Every entry in this file is a machine-learned estimate of what the listed functional would return, not a calculated or measured result. Some random noise has been added.

With estimated r²SCAN, the interface segregation energy for the Lu2O3/Ge(100) interface with one Pd atom in an interstitial position (remark: an idealized interface; a learned potential made the glass) is -0.7 eV.
The estimated r²SCAN value of the segregation energy per atom (most stable interface position minus a position inside the semiconductor) for an interstitial O atom at the boundary between Si(100) and a film of Er (remark: an idealized interface) is -3.5 eV.
[estimated r²SCAN] The best-site segregation energy (interface minus semiconductor interior) for the PdGa5/Si(110) interface with an extra Zn atom between lattice sites (remark: an idealized interface) is -1.93 eV.
Based on estimated r²SCAN, the minimum segregation energy (interface minus semiconductor interior, at the most favourable site) for B substituting for Si at the junction of Zr0.7La0.3O1.85 and Si(100) (remark: an idealized interface; a learned potential made the glass) is estimated at -0.5 eV.
Entry for substitutional Mg at the boundary between Si(100) and a film of Zr0.9Y0.1O1.95 (remark: an idealized interface; a learned potential made the glass): estimated r²SCAN best-site segregation energy = -1.76 eV.
Method: estimated r²SCAN; property: interface segregation energy; structure: a substitutional C atom where IrGe (MnP type) meets Ge(110) (remark: an idealized interface); value: about -0.69 eV.
Density functional theory with estimated r²SCAN puts the segregation energy (energy change on moving the dopant from inside the semiconductor to its most stable interface site) for P on the Ge sublattice at the boundary between Ge(100) and a film of RhGe (remark: an idealized interface) at about -1.00 eV.
Entry for interstitial Nb at the Pt/Si(110) interface (remark: an idealized interface): estimated r²SCAN interfacial segregation energy (energy at the preferred interface site, taking the semiconductor interior as zero) = -2.08 eV.
According to estimated r²SCAN, the best-site segregation energy for a substitutional Se atom at the interface between Ru and Si(110) (remark: an idealized interface) equals -2.2 eV.
